{"compound": "amorphous Si80Ta20 oxynitride with 39% N", "method": "ML-r2SCAN+rVV10", "remark": "a learned potential made the glass", "formation energy [eV/atom]": -2.14}
{"compound": "HfTaZrOx glass (Hf:Ta:Zr = 65:26:9)", "method": "ML-r2SCAN+rVV10", "remark": "a learned potential made the glass", "formation energy [eV/atom]": -3.53}
{"compound": "TaNbAlOx glass (Ta:Nb:Al = 82:14:4)", "method": "ML-r2SCAN+rVV10", "remark": "a learned potential made the glass", "formation energy [eV/atom]": -3.01}
{"compound": "AlTiSiOx glass (Al:Ti:Si = 42:37:21)", "method": "ML-r2SCAN+rVV10", "remark": "a learned potential made the glass", "formation energy [eV/atom]": -3.17}
{"compound": "Ge–Sb–Se–S glass (31 at.% Ge, 20 at.% Sb, 25 at.% Se and 24 at.% S)", "method": "ML-r2SCAN+rVV10", "remark": "a learned potential made the glass", "formation energy [eV/atom]": -0.12}
{"compound": "TaSiGeOx glass (Ta:Si:Ge = 68:27:5)", "method": "ML-r2SCAN+rVV10", "remark": "a learned potential made the glass", "formation energy [eV/atom]": -2.94}
{"compound": "titanium silicon oxide glass (Si/(Ti+Si) = 0.43)", "method": "ML-r2SCAN+rVV10", "remark": "a learned potential made the glass", "formation energy [eV/atom]": -3.12}
{"compound": "silicon zirconium oxide glass (Zr/(Si+Zr) = 0.48)", "method": "ML-r2SCAN+rVV10", "remark": "a learned potential made the glass", "formation energy [eV/atom]": -3.26}
{"compound": "amorphous La70Mg22Hf8 oxide", "method": "ML-r2SCAN+rVV10", "remark": "a learned potential made the glass", "formation energy [eV/atom]": -3.52}
{"compound": "YTeNbOx glass (Y:Te:Nb = 77:16:7)", "method": "ML-r2SCAN+rVV10", "remark": "a learned potential made the glass", "formation energy [eV/atom]": -3.33}
{"compound": "ZnInAlOx glass (Zn:In:Al = 40:32:28)", "method": "ML-r2SCAN+rVV10", "remark": "a learned potential made the glass", "formation energy [eV/atom]": -2.12}
{"compound": "NbNaOx glass (Nb:Na = 87:13)", "method": "ML-r2SCAN+rVV10", "remark": "a learned potential made the glass", "formation energy [eV/atom]": -2.81}
{"compound": "amorphous Al89Sc11 oxynitride with 30% N", "method": "ML-r2SCAN+rVV10", "remark": "a learned potential made the glass", "formation energy [eV/atom]": -2.67}
{"compound": "gallium tin indium oxide glass (Ga0.47Sn0.33In0.2O1.665)", "method": "ML-r2SCAN+rVV10", "remark": "a learned potential made the glass", "formation energy [eV/atom]": -1.86}
{"compound": "Sn–Ge–Te glass (6 at.% Sn, 43 at.% Ge and 51 at.% Te)", "method": "ML-r2SCAN+rVV10", "remark": "a learned potential made the glass", "formation energy [eV/atom]": 0.04}
{"compound": "amorphous As16S49Te35", "method": "ML-r2SCAN+rVV10", "remark": "a learned potential made the glass", "formation energy [eV/atom]": 0.07}
{"compound": "glassy Fe–B–C (85 at.% Fe, 11 at.% B and 4 at.% C)", "method": "ML-DFT-r2SCAN", "remark": "a learned potential made the glass", "formation energy [eV/atom]": 0.11}
{"compound": "InWZnSrOx glass (In:W:Zn:Sr = 54:25:11:10)", "method": "ML-r2SCAN+rVV10", "remark": "a learned potential made the glass", "formation energy [eV/atom]": -2.06}
{"compound": "SiB glass (atomic ratio Si:B = 54:46, 2.577 g/cm3)", "method": "ML-r2SCAN+rVV10", "remark": "a learned potential made the glass", "formation energy [eV/atom]": 0.29}
{"compound": "amorphous Hf51La27Ti16Y6 oxide", "method": "ML-r2SCAN+rVV10", "remark": "a learned potential made the glass", "formation energy [eV/atom]": -3.72}
{"compound": "SnWOx glass (Sn:W = 53:47)", "method": "ML-r2SCAN+rVV10", "remark": "a learned potential made the glass", "formation energy [eV/atom]": -1.96}
{"compound": "Ge–Te–Se glass (59 at.% Ge, 30 at.% Te and 11 at.% Se)", "method": "ML-r2SCAN+rVV10", "remark": "a learned potential made the glass", "formation energy [eV/atom]": 0.07}
{"compound": "InSnBiYOx glass (In:Sn:Bi:Y = 43:31:22:4)", "method": "ML-r2SCAN+rVV10", "remark": "a learned potential made the glass", "formation energy [eV/atom]": -1.80}
{"compound": "YZrBOx glass (Y:Zr:B = 71:24:5)", "method": "ML-r2SCAN+rVV10", "remark": "a learned potential made the glass", "formation energy [eV/atom]": -3.74}